Machine-learning estimates, not calculations

| Formula | Functional | Remark | Work of separation [J/m^2] |
|---|---|---|---|
| I4/mcm Ni2B(110) on Fd-3m Bi2Ru2O7(111) | ML-predicted r²SCAN+rVV10 | - | 2.61 |
| Sr2B2O5(001)/InF3(10-14) interface | ML-predicted r²SCAN+rVV10 | - | 2.05 |
| MgCu2(110)/Co2MnAl(110) interface | ML-predicted r²SCAN+rVV10 | - | 3.19 |
| CsPbCl3(100)/BaTe3(001) interface | ML-predicted r²SCAN+rVV10 | - | 0.23 |
| BaMoO3(110)/Zr(10-11) interface | ML-predicted r²SCAN+rVV10 | - | 3.01 |
| ZrSi2(021)/cubic La(100) interface | ML-predicted r²SCAN+rVV10 | - | 2.77 |
| Si(100)/PbI2(0001) [4H polytype] interface | ML-predicted r²SCAN+rVV10 | - | 0.26 |
| ScB2(10-11)/SiC(110) [F-43m] interface | ML-predicted r²SCAN+rVV10 | this method failed a lab check: work of separation | 3.49 |
| Fm-3m PtSn2(110) on Pm-3n Nb3Sn(110) | ML-predicted r²SCAN+rVV10 | - | 3.02 |
| Fddd TiSi2(010) on Cmcm Pd3S(001) | ML-predicted r²SCAN+rVV10 | - | 3.16 |
| Fe(110) on W-ended W2B(001) (CuAl2 structure) | ML-predicted r²SCAN+rVV10 | this method has passed no lab check, and failed one on pairs that react | 5.65 |
| VSi2(11−21) with a Rh(001) overlayer | ML-predicted r²SCAN+rVV10 | this method has passed no lab check, and failed one on pairs that react | 5.14 |
| Co2B(101)/MgSiN2(100) interface | ML-predicted r²SCAN+rVV10 | this method failed a lab check: work of separation | 2.46 |
| Ta2C(0001)/TaB2(0001) interface | ML-predicted r²SCAN+rVV10 | - | 6.66 |
| I4/mcm W2B(001) on R-3m NaInS2(10-14) | ML-predicted r²SCAN+rVV10 | this method failed a lab check: work of separation | 2.34 |
| LaZn5(11-21)/RbI(110) interface | ML-predicted r²SCAN+rVV10 | this method failed a lab check: work of separation | 0.4 |
| α-silicon nitride-type Si3N4(10−10) with a V(110) overlayer | ML-predicted r²SCAN+rVV10 | this method failed its lab check | 3.52 |
| Ta2Si(101)/KZnF3(100) interface | ML-predicted r²SCAN+rVV10 | this method failed a lab check: work of separation | 1.39 |
| SnO2(100) with a Rh(111) overlayer | ML-predicted r²SCAN+rVV10 | this method failed a lab check: a work of adhesion's change between two substrates | 1.68 |
| CoO-ended PtCoO2(01−11) with a CuPd(110) overlayer | ML-predicted r²SCAN+rVV10 | this method has passed no lab check, and failed one on pairs that react | 2.53 |
| TaSi2(0001) with a Sr(111) overlayer | ML-predicted r²SCAN+rVV10 | this method has passed no lab check, and failed one on pairs that react | 1.93 |
| Mg-ended MgB2(0001) with a Li(110) overlayer | ML-predicted r²SCAN+rVV10 | this method has passed no lab check, and failed one on pairs that react | 1.37 |
| P63/mmc Cr2AlC(0001) on I41/amd TbVO4(100) | ML-predicted r²SCAN+rVV10 | this method failed a lab check: work of separation | 1.88 |
| Ni3S2(10-11)/ZnCr2O4(100) interface | ML-predicted r²SCAN+rVV10 | this method failed a lab check: work of separation | 1.33 |